Machine-learning estimates, not calculations

surrogate hybrid DFT (HSE06) gives a defect pair of Ta substituting for Hf and Sc substituting for Hf in monoclinic hafnium oxide in P21/c (remark: shallow levels aren't counted) a (-/2-) thermodynamic transition level above the valence band edge of 5.39 eV.
ML-hybrid DFT (HSE06) predicts that a defect pair of an interstitial Be atom and Nb substituting for Zr in baddeleyite (zirconia) (remark: shallow levels aren't counted) has a (2+/+) thermodynamic transition level above the valence band edge of 3.69 eV.
ML-predicted hybrid DFT (HSE06) gives a defect pair of vanadium substituting for Si and S substituting for Si in 4H-silicon carbide in P63mc a pair binding energy (S(Si)^•• + vanadium(Si)^• -> (S(Si)-vanadium(Si))^•••, energy cost of separating the pair) of -0.75 eV.
ML-predicted hybrid DFT (HSE06) gives Ge on Al's site next to Se on N's site in wurtzite AlN in P63mc a pair binding energy (Ge(Al)^• + Se(N)^• -> (Ge(Al)-Se(N))^••, energy cost of separating the pair) of -0.58 eV.
ML-predicted hybrid DFT (HSE06) predicts that a defect pair of a substitutional O atom and a substitutional Bi atom in silicon-I has a pair binding energy (Bi(Si)^• + O(Si)′ -> (Bi(Si)-O(Si))^×, energy cost of separating the pair) of 1.81 eV.
estimated hybrid DFT (HSE06) predicts that Fe on Hf's site next to interstitial O in HfZrO4 in Pc (an ordered alloy) (remark: shallow levels aren't counted) has a (2+/+) thermodynamic transition level above the valence band edge of 0.78 eV.
ML-hybrid DFT (HSE06) predicts that C on O's site next to Mn on Ga's site in β-Ga2O3 in C2/m has a pair binding energy (C(O)^× + Mn(Ga)^× -> (C(O)-Mn(Ga))^×, energy cost of separating the pair) of 0.36 eV.
ML-predicted hybrid DFT (HSE06) gives a defect pair of Ca substituting for Al and Be substituting for Al in sapphire (alumina) a pair binding energy (Be(Al)′ + Ca(Al)′ -> (Be(Al)-Ca(Al))′′, energy cost of separating the pair) of -0.29 eV.
ML-DFT (r2SCAN) gives interstitial Fe diffusion in diamond-cubic carbon (charge state +1) a migration barrier of 1.34 eV.
surrogate hybrid DFT (HSE06) gives C on Te's site next to C on Te's site in zinc-blende CdTe in F-43m (remark: shallow levels aren't counted) a (0/2-) thermodynamic transition level above the valence band edge of 0.93 eV.
ML-hybrid DFT (HSE06) gives Al on Sn's site next to S on O's site in rutile SnO2 in P42/mnm a pair binding energy (Fermi energy at mid-gap, energy cost of separating the pair) of 1.34 eV.
ML-estimated hybrid DFT (HSE06) gives a defect pair of O substituting for As and Mo substituting for Ga in ZB gallium arsenide a pair binding energy (neutral pair from neutral constituents, energy cost of separating the pair) of 1.15 eV.